| Crystal | Space group | Case | Theory | Remark | Result |
|---|---|---|---|---|---|
| ScAl<sub>3</sub> in contact with ZnO(10-10) | - | - | ML-r²SCAN with HSE06 band edges | this method failed a lab check | electron Schottky barrier -0.37 eV |
| AgCdCr<sub>4</sub>Se<sub>8</sub>(100) | F-43m, #216 | - | ML-r²SCAN+rVV10 | - | surface formation energy 0.68 J/m² |
| GaSb<sub>0.5</sub>As<sub>0.5</sub>/Mg<sub>0.5625</sub>Zn<sub>0.4375</sub>S on a (001) InP substrate | - | - | ML-HSE06 + SOC | this method failed a lab check | valence-band offset (GaAs<sub>0.5</sub>Sb<sub>0.5</sub> minus Zn<sub>0.4375</sub>Mg<sub>0.5625</sub>S) 2.12 eV |
| non-crystalline silicon boron oxynitride (B/(Si+B) = 0.2, N/(N+O) = 0.35) | - | - | ML-r2SCAN | a learned potential made the glass | static dielectric constant 4.96 |
| CdO<sub>2</sub>Sn | R3m, #160 | 300 K | ML-r2SCAN | - | κ<sub>L</sub> (isotopically pure) 4.3 W/m-K |
| La<sub>2</sub>Zr<sub>2</sub>O<sub>7</sub>(110) [Fd-3m] covered by CaTe(100) [Fm-3m] | - | - | ML-r²SCAN+rVV10 | this method failed a lab check | work of separation 0.55 J/m² |
| Ga<sub>4</sub>HgSb<sub>4</sub>Te | Cm, #8 | - | ML-r2SCAN | - | r2SCAN-BTE orientationally averaged lattice thermal conductivity at 300 K in the isotopically pure limit 3.08 W/m-K |
| GaInS<sub>2</sub>Te<sub>2</sub>Zn | C2, #5 | - | ML-HSE06 with spin-orbit coupling | - | estimated bandgap energy 1.86 eV |
| Au<sub>2</sub>O<sub>3</sub>Si | C2/c, #15 | - | an ML model of an optimally tuned hybrid with spin-orbit coupling | - | estimated bandgap energy 2.79 eV |
| MgSe<sub>0.5625</sub>S<sub>0.4375</sub>/MgSe<sub>0.375</sub>S<sub>0.625</sub> on a (001) MgS substrate | - | - | ML-HSE06 + SOC | this method failed a lab check | valence-band offset (MgS<sub>0.4375</sub>Se<sub>0.5625</sub> minus MgS<sub>0.625</sub>Se<sub>0.375</sub>) 0.09 eV |
| SrSnO3/YGa0.75Lu0.25O3 on CaTiO3(001) | - | - | an ML model of a dielectric-dependent hybrid + SOC | this method failed a lab check | conduction-band offset (YGa<sub>0.75</sub>Lu<sub>0.25</sub>O<sub>3</sub> minus SrSnO<sub>3</sub>) 2.33 eV |
| non-crystalline Al<sub>0.1</sub>Sb<sub>0.11</sub>Te<sub>0.22</sub>Se<sub>0.57</sub> | - | - | ML-r²SCAN+D3 | a learned potential made the glass | estimated band gap (tail states excluded) 1.12 eV |